Surrogate-model predictions

face-centered cubic Pd (100) on top of tetragonal HfH₂ (101) was studied in ML-r2SCAN+rVV10, where its interfacial work of separation equals 4.03 J m-2.
cubic ScSb (100) on top of skutterudite IrAs₃ (100) was studied in ML-r2SCAN+rVV10 (remark: this method failed a lab check: work of separation), where its interfacial work of separation equals 1.11 J m-2.